Approximate values from a learned model for materials that may not exist:

When Ga2SbAs (P-4m2) is calculated with ML-r²SCAN+rVV10, the average linear thermal expansion coefficient at 300 K is 6.6 10⁻⁶/K.